Estimates, from a fitted model

For each compound: ML-estimated band gap [electron volts]; ML-estimated thermal conductivity k [W/(m K)]; ML-estimated bulk modulus B [gigapascals]
BaCuSO: 1.51 1.7 58
YInSn5Te5Se6: 0.62 0.44 33.4
BaMnSeF: 2.12 3.1 53
Cs2P4O11: 7.39 1.7 25.9
Na3Li3Si2Cl12: 5.55 0.9 20.1
Ho2S0.8Se2.2: 2.16 1.8 67
Hg3AsSe4Cl: 2.15 0.37 29.4
hexagonal Ga0.52In1.48Se3 (No. 169): 2.09 0.9 34.0